formula & space group & method & result \\
\hline
Sn$_2$Nb$_2$Eu$_3$Ge$_2$N$_4$ & R-3m & ML-r2SCAN+rVV10 & ρλ 36.0 ×10⁻¹⁶ Ω m² \\
AlMgCuAgSe$_4$ & I-4 & ML-r2SCAN+rVV10 & imaginary part of the interband dielectric function at 5 eV 5.85 \\
Mo$_4$Ag$_3$CuHf$_6$La$_{18}$ & P-4m2 & ML-r2SCAN meta-GGA & DOS(E$_F$) 1.02 per eV per atom \\
Na$_3$BrCl$_2$ & Immm & ML-r2SCAN+rVV10 shifted to the HSE06 gap & η$_{max}$ of an ideal 0.5 μm thick solar cell (direct transitions only) 0.1 % \\